| crystal | symmetry | functional | abs(P(E_F)) [%] |
|---|---|---|---|
| Sr2RhCu | R3m, no. 160 | ML-r2SCAN+rVV10 | 5.7 |